Machine-learning estimates, not calculations

compound & symmetry & case & method & remark & result \\
\hline
4H-SiC & - & Ga at a C site next to Sc substituting for Si & ML-HSE06 & shallow levels aren't counted & location of ε(+3/+2) above the valence band edge 0.1 eV \\
monoclinic HfO2 & P21/c & Ca on Hf's site next to Cd on Hf's site & estimated HSE06 & - & binding energy for all-neutral constituents 0.89 eV \\
cubic BAs & F-43m & Sr occupying one B site directly beside the As monovacancy & surrogate HSE06 & shallow levels aren't counted & transition level above valence band (+1/0) 0.47 eV \\
tetragonal SrTiO3 & - & C at a site normally held by O in the first coordination shell of one Y atom in place of a host Sr atom & ML-HSE06 & - & complex binding energy for total charge +1 0.14 eV \\